Calculated results with some random noise added

formula  space group  case  functional  remark  result
2H-WS2  P63/mmc  N on S's site next to Nb on W's site  approximate HSE06  -  stabilization energy of the pair in N_S(0) + Nb_W(-1) + h⁺ → N_S–Nb_W(0) -0.08 eV
zinc-blende GaAs  F-43m  single Ga atom replacing As next to In at a site normally held by Ga  approximate HSE06  -  binding energy for E_F pinned at mid-gap 0.2 eV
diamond-cubic Ge  -  P on Ge's site next to a vacancy of Ge  approximate HSE06  -  energy of the -2/-3 transition above the valence band top -0.18 eV
β-Si3N4  -  B on the Si sublattice and a single C atom replacing N side by side  approximate HSE06  -  neutral binding energy 1.36 eV
α-Al2O3  -  Zn on the Al sublattice immediately neighbouring the C_Al substitutional defect  approximate HSE06  -  binding energy (positive if they attract) (between neutral defects) 4.04 eV
HfZrO4  Pc  Ta on Hf's site next to interstitial O, an ordered alloy  approximate HSE06  -  reaction energy gain for Ta_Hf(0) + O_i(-2) → Ta_Hf–O_i(-2) 0.64 eV
hexagonal La2O3  -  substitutional F on the O site in the first coordination shell of Sr at a site normally held by La  approximate HSE06  -  reaction energy gain for F_O(+1) + Sr_La(0) → F_O–Sr_La(+1) 0.03 eV
4H-SiC  -  interstitial H atom next to the Sc_Si substitutional defect  approximate HSE06  -  binding energy, neutral complex from neutral partners 4.05 eV
rock-salt MgO  -  Sc on Mg's site next to a vacancy of O  approximate HSE06  -  neutral-state association energy 0.1 eV
SiGe, ordered as zinc blende (the real alloy is random)  -  substitutional Ga on the Si site as a nearest neighbour of Sn occupying one Ge site  approximate HSE06  Sn_Ge(0) can rearrange into a lower defect  binding energy evaluated at mid-gap 0.05 eV
monoclinic HfO2  -  Si substituting for Hf adjacent to a single N atom replacing O  approximate HSE06  -  binding energy (positive if they attract) (N_O(+2) + Si_Hf(0) → N_O–Si_Hf(+2)) 2.24 eV
ZnTe  F-43m  interstitially diffusing B, q = +1, zinc-blende  approximate r2SCAN  -  migration barrier (in all three dimensions) 0.75 eV
hexagonal GaN  -  Cd at a Ga site paired with In in place of one Ga atom  approximate HSE06  -  0/-1 thermodynamic level (from VBM) 0.49 eV
AlN  P63mc  Cr migration by the interstitial mechanism, wurtzite, charge +3, unpaired electrons: 3  approximate r2SCAN  -  activation energy for migration (within the (0 0 1) plane) 2.81 eV
bulk 2H-MoS2  -  P_S-Ta_Mo complex  approximate HSE06  -  binding energy evaluated at the conduction band's bottom -1.01 eV
wurtzite ZnO  -  interstitial Li atom with Cu at a site normally held by Zn as its nearest neighbour  approximate HSE06  -  binding energy of the pair in charge state 0 0.97 eV
crystalline InGaZnO4, with Ga and Zn ordered in rows  -  Al on Zn's site next to Si on Ga's site  approximate HSE06  -  reaction energy gain for Al_Zn(+1) + Si_Ga(+1) → Al_Zn–Si_Ga(+2) -0.37 eV
beta-Ga2O3  -  first-neighbour pair formed by the Mg-on-Ga substitution and the V_Ga defect  approximate HSE06  Mg_Ga–v_Ga(0) can rearrange into a lower defect; Mg_Ga–v_Ga can rearrange into a lower defect; v_Ga can rearrange into a lower defect  neutral-state association energy 0.6 eV
Si-I  -  Sn-on-Si substitution and S occupying one Si site side by side  approximate HSE06  -  binding energy (positive if they attract) (S_Si(+2) + Sn_Si(0) → S_Si–Sn_Si(+2)) 0.79 eV
cassiterite (SnO2)  -  1NN complex of the In_Sn substitutional defect with Ga at a site normally held by Sn  approximate HSE06  -  fixed-charge binding energy for Ga_Sn(0) + In_Sn(-1) → Ga_Sn–In_Sn(-1) 0.24 eV
monoclinic ZrO2  P21/c  C_O-F_i pair  approximate HSE06  C_O–F_i(0) can rearrange into a lower defect; the host may rearrange around C_O–F_i(0); C_O–F_i can rearrange into a lower defect; F_i can rearrange into a lower defect  fixed-charge binding energy (q = 0) 1.88 eV
cubic AlAs  -  Si_Al-V_As pair  approximate HSE06  Si_Al–v_As can rearrange into a lower defect  E(0/-1) − E_VBM 1.35 eV
alpha-quartz SiO2  P3221  sodium interstitial beside substitutional carbon on the oxygen sublattice  approximate HSE06  -  neutral complex dissociation energy 3.95 eV
fcc Rh  -  Ag_Rh-V_Rh pair  approximate r2SCAN  -  diffusion barrier (in all three dimensions) 1.88 eV